## Co₈Ge (space group I4/mmm)
ML-r2SCAN results
K0: 199 GPa

## film of VP₄ on ZnSe (110)
ML-r2SCAN results
interface energy: 1.2 J/m²

## NaZn₂AsO₄ (space group C2/m), (100) face
ML-r2SCAN results
ionization energy: 5.3 eV

## HfTe₂/HfSe₂ monolayer junction
ML-r2SCAN+rVV10 with HSE06 band edges results
remark: this method failed a lab check
Schottky barrier Φn: 0.3 eV

## As10Zn3Sb3 (space group P-1)
ML-r2SCAN results
unscreened plasma frequency: 1.7 eV

## film of HfZn₂ on CdTe (001)
ML-r2SCAN results
interface energy: 0.5 J/m²

## film of Pd on InAs (110)
ML-r2SCAN results
interface energy: -1.1 J/m²

## RhCu₆Au (space group P4/mmm)
ML-r2SCAN results
unscreened plasma frequency: 5.2 eV

## SrSn₄Te₅ (space group Immm), (103) face, from the bulk band edges
ML-r2SCAN+rVV10 results
ionization energy: 4.0 eV

## BaO₂ (110) covered by hexagonal CdS (101̄0)
ML-r2SCAN+rVV10 results
remark: this method failed a lab check
ideal work of separation: 0.5 J/m²

## SnOS (space group P4/nmm), Br on S's site, in the growth that favours it most
ML-r2SCAN with HSE06 band edges results
remark: further charges may be stable
formation energy for EF in the middle of the band gap: 0.1 eV

## MnNi5Ga2 (space group I4/mmm)
ML-r2SCAN results
unscreened plasma frequency: 4.0 eV

## ZrGaAl2 (space group P4/mmm)
ML-r2SCAN results
estimated electronic band gap: 0.0 eV

## Mg11ZnInPd5Pt6 (space group Amm2)
ML-r2SCAN results
K0: 114 GPa

## Sr₄TiN₄ (space group P1̄)
ML-r2SCAN results
hole eff. mass: 2.1 mₑ

## SeOF₂ (space group Pca2₁)
ML-HSE06+D3 results
enthalpy of formation: -1.4 eV/atom

## ZrOsH₃ (space group Cmcm), (013) face
ML-r2SCAN results
vacuum work function: 4.1 eV

## Ba₅Tb₁₀Se₈S₁₂ (space group P2₁)
ML-r2SCAN+rVV10 results
hole eff. mass: 0.9 mₑ

## interface of InGaAs (In content 56.25%) with AlP, coherently strained to (001)-oriented InP
ML-HSE06 + spin-orbit coupling results
remark: this method failed a lab check
valence band offset (In₀.₅₆₂₅Ga₀.₄₃₇₅As relative to AlP): 0.6 eV

## (NH₃OH)₃PO₄ (space group R3c)
ML-r2SCAN+rVV10 results
estimated electronic band gap: 5.6 eV

## Sb (0001) on a TiO₂ (101) (anatase type) substrate
ML-r2SCAN+rVV10 with HSE06 band edges results
Schottky barrier Φn: 0.3 eV

## ZnCrTi(VO₄)₃ (space group R3c)
ML-r2SCAN+U and HSE06 results
high-frequency dielectric constant: 4.5

## interface between a-Zr₀.₈Mg₀.₂O₁.₈ and InP
ML-r2SCAN with hybrid band edges results
remark: a learned potential made the glass; this method failed a lab check
conduction band offset (Zr₀.₈Mg₀.₂O₁.₈ relative to InP): 2.3 eV

## K₃Er₂RhS₆ (space group C2/m)
ML-r2SCAN+rVV10 results
hole eff. mass: 1.9 mₑ

## CuGaS2 (space group I-42d)
ML-r2SCAN results
conduction-band effective mass: 0.18 mₑ

## Sr2HfO4 (space group Pbam), O migration by the vacancy mechanism, charge: -2, path: the easiest
ML-r2SCAN on a learned potential's paths results
migration energy: 0.7 eV

## V₅MnBeSi (space group Pmm2)
ML-r2SCAN results
K0: 161 GPa

## film of LaOs₂ on AlGaN₂ (0001)
ML-r2SCAN results
interface energy: 0.5 J/m²

## Ru(0001) on SiO2(001) (α-cristobalite structure)
ML-r2SCAN+rVV10 with HSE06 band edges results
Schottky barrier Φn: 3.6 eV

## LaAs2 (space group P21/c), C on As's site
ML-r2SCAN+rVV10 with HSE06 band edges results
remark: further charges may be stable
acceptor ionization energy (-1/0): 0.2 eV

## Cr₉Ir₄Rh₃C₈ (space group P4̄2m)
ML-r2SCAN results
enthalpy of formation: 0.0 eV/atom

## Ba(IO3)2 (space group R3m)
ML-r2SCAN+rVV10 results
shear elastic modulus: 18 GPa